Q: What does ML-r²SCAN give for amorphous Ta54Sb29Sc17 oxide (remark: a learned potential made the glass)?
A: The formation energy is -2.71 eV per atom.

Task: estimate the ML-r²SCAN result for glassy SiO2-La2O3-Al2O3 (molar ratio 66.7:29.3:4) (remark: a learned potential made the glass).
Answer: formation energy -3.33 eV per atom